Machine-learning estimates for real and hypothetical materials (not calculations)

crystal  space group  functional  result
Mg₂GaSbN₄  I4̄, #82  ML-r2SCANh  electronic permittivity 4.95
Ba₁₅La₃TaSn₆O₃₄  C2/m, #12  ML-HSE  electronic permittivity 3.82
Cs₃In(O₂)₃  R32, #155  ML-r²SCAN  electronic permittivity 2.83
LaMnO₄  P2₁/c, #14  ML-HSE  electronic permittivity 4.33
RbBaTiTaO₆  R3m, #160  ML-HSE06, on the structure from r2SCAN  electronic permittivity in HSE06 4.65
Cs₄Fe₂Se₅  C2/c, #15  ML-HSE  electronic permittivity 4.38
monoclinic gadolinium molybdate  -  ML-r²SCAN  electronic permittivity 4.08
ordered LiGa₀.₈₇₅Al₀.₁₂₅O₂  P1, #1  ML-r²SCAN  electronic permittivity by r2SCAN 3.07
Sr14Sn3As12  R3  ML-r2SCAN and r2SCAN+rVV10  electronic permittivity 9.4
LiAuF₆ (lithium hexafluoroaurate)  P312, #149  ML-r²SCAN  electronic permittivity 2.82
Sm2Sc2Se3O3  Pm  ML-r²SCAN  electronic permittivity by r2SCAN 6.42
AgSnF₅·H₂O  Pc, #7  ML-r²SCAN  electronic permittivity by r2SCAN 2.34